Estimates for ideal, clean interfaces

Pm-3m NbRh3(100) on R-3m CdCN2(11-20) was studied in ML-estimated r²SCAN+rVV10 (remark: this method failed a lab check: work of separation), where its separation work equals 2.02 J m⁻².
Pm-3m TbHg(100) on Pm-3m VRh3(100) was studied in ML-estimated r²SCAN+rVV10, where its separation work equals 4.05 J m⁻².